Estimates, from a fitted model

# ML-estimated bandgap [eV]; ML-estimated static dielectric constant; ML-estimated linear thermal expansivity [10⁻⁶ K⁻¹]
Tl6Cu(SeO5)2 2.3, 15, 22
SrSb4S7 1.5, 50, 16
Zn0.04Mg0.96S 5.2, 16, 17
Nd3InSeS9 2.1, 15, 13
Sr2YAlS5 (Cmc2_1) 3.5, 13, 13
Ag3AuO2 1.7, 8.0, 3.1
Ag3LuTe3 0.55, 17, 16
Ir6Sc0.32In31.68S21 1.5, 23, 14
Li0.2Zn0.8Ge0.48Co1.52N3 1.4, 14, 7.0
Cs2CdPS4 (Pmn2_1) 3.5, 8, 24
Ga3Ge5N9O 3.3, 10, 3.7
Cr2Co3Si3O12 3.2, 10, 7.4
Ca0.93Fe0.07O 4.2, 13, 13
NdCsSe4 1.7, 11, 21
Mg2SiS4 4.3, 9, 12
RbLi5Te3 3.0, 8, 30
Nd4Ir3S6O6 1.4, 17, 10
Na2Be0.98Sr0.02SiS4 4.4, 9, 21
Pr0.05Er0.95TlS2 2.0, 24, 15
SrY2S4 3.0, 13, 12
Gd0.3DyV2Bi0.7O8 2.9, 18, 5.0
Bi2Te0.3Se0.7S2 0.50, 100, 15
GaSiTe 1.5, 11, 9
Sr2BiAsS5 (P21) 1.7, 24, 16